# Values estimated by a neural network for real and hypothetical materials

[ML-r²SCAN+U+rVV10 shifted to the HSE06 gap] orthorhombic SeVO2Br2 (#25): refractive index n in the crystallographic c direction at λ = 589 nm = 2.25
[ML-r²SCAN+U shifted to the HSE06 gap] rhombohedral PtZrF6 (#148): refractive index n in the crystallographic c direction at λ = 589 nm = 1.65
[ML-r²SCAN shifted to the HSE06 gap] orthorhombic RbC6O2Br4 (#19): refractive index n in the crystallographic c direction at λ = 589 nm = 1.90
[ML-r²SCAN+rVV10 shifted to the HSE06 gap] trigonal IrTlCsCl6 (#149): refractive index n in the crystallographic c direction at λ = 589 nm = 1.61
[ML-r²SCAN+U shifted to the HSE06 gap] rhombohedral IrCrBr6 (#148): refractive index n in the crystallographic c direction at λ = 589 nm = 2.62
[ML-r²SCAN shifted to the HSE06 gap] CaFeAs3O8 (Pmc21): refractive index n in the crystallographic c direction at λ = 589 nm = 1.92
[ML-r²SCAN shifted to the HSE06 gap] tetragonal SmAgAs4O12 (#122): refractive index n in the crystallographic c direction at λ = 589 nm = 1.81
[ML-r²SCAN+U shifted to the HSE06 gap] monoclinic ZnVO5Bi (#15): refractive index n in the crystallographic c direction at λ = 589 nm = 2.29
[ML-r²SCAN+rVV10 shifted to the HSE06 gap] tetragonal ZrBaSeS2 (#123): refractive index n in the crystallographic c direction at λ = 589 nm = 3.56
[ML-r²SCAN+rVV10 shifted to the HSE06 gap] orthorhombic C14H12BeBr7 (#25): refractive index n in the crystallographic c direction at λ = 589 nm = 1.90
[ML-r²SCAN shifted to the HSE06 gap] orthorhombic CaK2F4 (#55): refractive index n in the crystallographic c direction at λ = 589 nm = 1.39
[ML-r²SCAN shifted to the HSE06 gap] rhombohedral ZrSc3Rb3Se8 (#166): refractive index n in the crystallographic c direction at λ = 589 nm = 2.47